These calculated values have been blurred a little, so none is exact

When the complex formed by a substitutional Mg impurity at the Hf site and a substitutional Si impurity at the Hf site (MgHf–SiHf) in baddeleyite-type hafnium dioxide is calculated with approximate HSE06 (remark: some electrons of Mg_Hf–Si_Hf(-3) may be the host's own), the (3−/2−) CTL above the VBM is 5.33 eV.